# Predictions of a model fitted to DFT for materials that may not exist

La<sub>4</sub>O<sub>4</sub>Se<sub>3</sub>(110) (Amm2) on a Na<sub>2</sub>O(110) (Fm-3m) substrate by ML-r2SCAN+rVV10 with HSE06 band edges => valence band offset of La<sub>4</sub>O<sub>4</sub>Se<sub>3</sub> with respect to Na<sub>2</sub>O 1.13 eV
MnCoNiIn [#216] by ML-r2SCAN+rVV10 => predicted bandgap 0.00 eV